ML-DFT (r2SCAN) gives the (001) surface of CsRbC2O4 in P21/c a valence band maximum below the vacuum level of 4.64 eV.
ML-DFT (r2SCAN) predicts that the (21-30) surface of ThSe2 in P-62m has a valence band maximum below the vacuum level of 5.69 eV.